Approximate values from a learned model for possibly hypothetical materials (not simulated directly):

Formula	Functional	Predicted second layer's gap [eV]
junction between In₀.₂₅Ga₀.₇₅As₀.₆₂₅P₀.₃₇₅ and GaAs, pseudomorphic on GaAs(110)	ML-HSE06+SOC	1.31